Surrogate-model predictions

## Pnma Cr3C(010) on P63/mmc CuS(0001)
ML-predicted r2SCAN+rVV10 results
W_sep: 4.08 J m-2

## orthorhombic KCuO2(010) grown on cubic BAs(111)A
ML-predicted r2SCAN+rVV10 results
W_sep: 0.24 J m-2